Output of a DFT surrogate for possibly hypothetical materials (not first-principles results)

Ga2InSc (No. 225) by ML-r2SCAN → ħω_p (intraband, unscreened) 6.8 eV
Ni2PdN (Cmcm) by ML-r2SCAN → ħω_p (intraband, unscreened) 3.5 eV
Cd2MgAl4Si3 (P-4m2) by ML-r2SCAN → ħω_p (intraband, unscreened) 6.2 eV
CoMnV (No. 191) by ML-r2SCAN → ħω_p (intraband, unscreened) 3.8 eV
La4TiSiNi14 (Cmc21) by ML-r2SCAN → ħω_p (intraband, unscreened) 2.0 eV
Zn17AgMg (No. 160) by ML-r2SCAN → ħω_p (intraband, unscreened) 5.5 eV
Th3La13CaBa (No. 139) by ML-r2SCAN → ħω_p (intraband, unscreened) 2.7 eV
PtRu8Ga11ZnTi2Ba (No. 2) by ML-r2SCAN → ħω_p (intraband, unscreened) 2.5 eV